# A fitted model's guesses

Calculations on a N vacancy defect (Vac_N) in HgCdSi2N4 [I-4, #82] with ML-r²SCAN with HSE06 band edges (remark: further charges may be stable) yield a transition level above valence band (0/-1) of 2.49 eV. Calculations on O vacancy in Y2O2(O2) [C2/m] with ML-DFT-HSE06 (remark: further charges may be stable) yield a transition level above valence band (0/-1) of 2.69 eV. With ML-r²SCAN with HSE06 band edges, we obtain for Al at the Si position (Al_Si) in BaSi7N10 [Pc, #7] (remark: further charges may be stable) a transition level above valence band (0/-1) of 1.20 eV. Calculations on Se on Be's site in MgBeSe2 [I-42d] with ML-r²SCAN+rVV10 with HSE06 band edges (remark: further charges may be stable) yield a transition level above valence band (0/-1) of 2.26 eV. Calculations on C at the O position (C_O) in PtO2N2 [R-3m, #166] with ML-DFT-HSE06 (remark: further charges may be stable) yield a transition level above valence band (0/-1) of 2.21 eV. Calculations on Pt at the Ga position (Pt_Ga) in GaAl2Sb3 [Cc, #9] with ML-r²SCAN+rVV10 with HSE06 band edges (remark: further charges may be stable) yield a transition level above valence band (0/-1) of 0.55 eV. With ML-DFT-HSE06, we obtain for Ge at the Sb position (Ge_Sb) in cubic CsK2Sb (remark: further charges may be stable) a transition level above valence band (0/-1) of 1.23 eV. With ML-DFT-HSE06, we obtain for Br at the Se position (Br_Se) in GeIrSe [P21, #4] (remark: further charges may be stable) a transition level above valence band (0/-1) of 0.90 eV.